According to ML-r2SCAN+rVV10 with HSE06 band edges, an As(0001) contact to α-In$_2$Se$_3$ monolayer (octahedral In down) (remark: this method failed a lab check) has an electron injection barrier of -0.32 eV.
At the ML-DFT (r2SCAN) level, Ta$_2$Si(101) (I4/mcm, #140) shows a work function of 4.01 eV.
At the ML-DFT (r2SCAN) level, Ti$_2$CuGa (Fm$\bar{3}$m, #225) shows a bulk elastic modulus of 133 GPa.
At the ML-DFT (r2SCAN) level, Ca$_3$In$_2$P$_4$ (C2/c, #15) shows a Tr(κ$_L$)/3 of the isotopically pure material at 300 K (BTE, r2SCAN functional) of 1.51 W/m·K.
At the ML-HSE06 + spin-orbit coupling level, the junction between Zn$_{0.25}$Mg$_{0.75}$S$_{0.4375}$Te$_{0.5625}$ and Ga$_{0.125}$In$_{0.875}$As, pseudomorphic on InP(001) (remark: this method failed a lab check) shows a valence band offset of Zn$_{0.25}$Mg$_{0.75}$S$_{0.4375}$Te$_{0.5625}$ with respect to In$_{0.875}$Ga$_{0.125}$As of -0.77 eV.
According to ML-r2SCAN+rVV10, the C49 ZrSi$_2$(021)/bcc W(110) interface (remark: this method failed a lab check) has a work of separation of 4.25 J/m^2.
At the ML-hybrid DFT (HSE06) level, TcNi$_2$PdF$_{12}$ (P$\bar{1}$, #2) shows an estimated band gap of 2.67 eV.
According to ML-DFT (r2SCAN), a neutral Sc monovacancy in ScMnRhIn$_2$ (P4/nmm, #129) (scandium chemical potential at its upper limit) has a formation enthalpy of 2.48 eV.
At the ML-r2SCANh level, Zn$_2$I$_3$Br$_3$ (C2, #5) (remark: without LO-TO splitting) shows a highest phonon wavenumber at q = 0 (without LO–TO splitting) of 235 cm^-1.
At the ML-DFT (r2SCAN) level, LiLa$_3$Pd(100) (Pnma, #62) shows a work function of 2.80 eV.
At the ML model of a dielectric-dependent hybrid + spin-orbit coupling level, the junction between AgTaO$_3$ and SrZrO$_3$, pseudomorphic on KTaO$_3$(001) (remark: this method failed a lab check) shows a conduction band offset of SrZrO$_3$ with respect to AgTaO$_3$ of 1.68 eV.
At the ML-RPBE level, Y$_3$Sc$_4$Ga$_7$(51$\bar{2}$) (C2/m, #12) shows a DFT-RPBE NH adsorption energy of -1.46 eV.
At the ML-DFT (r2SCAN) level, Ba$_3$Ti$_2$GaGe$_3$N$_9$(101) (C2, #5) (from the bulk band edges) shows an E$_{vac}$ − E$_{VBM}$ of 3.54 eV.
According to ML-hybrid DFT (HSE06), an O monovacancy in xenotime TbPO$_4$ (remark: further charges may be stable; 4f levels left out) has an E(0/1-) - E$_{VBM}$ of 6.99 eV.
According to ML-DFT (r2SCAN), UO$_3$(20$\bar{1}$) (C2/c, #15) has an E$_{vac}$ − E$_{VBM}$ of 7.77 eV.
At the ML-DFT (r2SCAN) level, a neutral Ca monovacancy in CaVZn (C2/m, #12) (calcium chemical potential at its upper limit) shows a formation enthalpy of 1.90 eV.
According to ML-hybrid DFT (HSE06), C13H18N4O3 (C2/c) has a clamped-ion dielectric permittivity ε(∞) of 2.71.
According to ML-DFT (r2SCAN), V3Sn on α-Ga2O3(0001) has an interface energy E$_{int}$ of -0.44 J/m^2.
According to ML-hybrid DFT (HSE06), Ba2TaLi4 (P2/m) has an estimated band gap of 0.00 eV.
At the ML-r2SCAN+rVV10 level, ScFeAl(021) (Cmcm, #63) shows a work function of 3.43 eV.
At the ML-hybrid DFT (HSE06) level, In$_2$NpCl$_4$F$_2$ (C2/m, #12) shows an estimated band gap of 2.78 eV.
According to ML-HSE06 + spin-orbit coupling, AlSb/In0.6875Ga0.3125As0.75Sb0.25 on In0.125Al0.875Sb(001) (remark: this method failed a lab check) has a conduction band offset of In$_{0.6875}$Ga$_{0.3125}$As$_{0.75}$Sb$_{0.25}$ with respect to AlSb of -1.38 eV.
At the ML-DFT (r2SCAN) level, ScPtZn(001) (Cmcm, #63) shows a work function of 3.97 eV.
At the ML-DFT (r2SCAN) level, Ni5Si2P3 (I4/mmm) shows an estimated band gap of 0.00 eV.
According to ML-hybrid DFT (HSE06), Mn$_3$(SO$_4$)$_2$(OH)$_2$·H$_2$O (C2/c, #15) has an estimated band gap of 5.18 eV.
At the ML-r2SCAN+rVV10 level, AgGdCl4 (Pbcn) shows an effective mass of a hole (m*$_h$) of 3.12 m_e.
According to ML-r2SCAN with HSE06 band edges, the Zr$_2$Ag/AlGaN$_2$(000$\bar{1}$) metal-semiconductor junction (remark: this method failed a lab check) has an electron injection barrier of 1.14 eV.
According to ML-r2SCAN+D3, non-crystalline Ge$_{20}$O$_{29}$Si$_{16}$Te$_{35}$ (remark: a learned potential made the glass) has a formation energy per atom of -0.64 eV atom⁻¹.
According to ML-DFT (r2SCAN), amorphous Bi82Ge11Zr7 oxide (remark: a learned potential made the glass) has a static relative permittivity of 24.5.
At the ML-DFT (r2SCAN) level, a neutral N monovacancy in Y$_3$Co$_{10}$Ge$_4$N$_3$ (Cmm2, #35) (nitrogen chemical potential at its upper limit) shows a formation enthalpy of 1.54 eV.
According to ML-DFT (r2SCAN), one tantalum and one iron atom with their lattice sites swapped in TaFe$_4$Ga (F$\bar{4}$3m, #216) (charge: 0) has a total energy change on exchanging the positions of two nearby atoms of 1.04 eV.
At the ML-DFT (r2SCAN) level, Ba$_3$Sr$_3$Ga$_4$Cl$_4$O$_{10}$ (P1, #1) shows a shear modulus of 30.2 GPa.